Sc2PdY5 in No. 156 by ML-r²SCAN => lowest plasma frequency 1.1 eV